# Estimates from a network trained on simulations for possibly hypothetical materials (not calculations)

With ML-r2SCAN with HSE06 band edges, we obtain for a Sr interstitial (Sr_i) in O4Sr2Ti (#14) (in the growth that favours it most) (remark: further charges may be stable) an energy of defect formation with the Fermi level at the gap centre of 0.59 eV.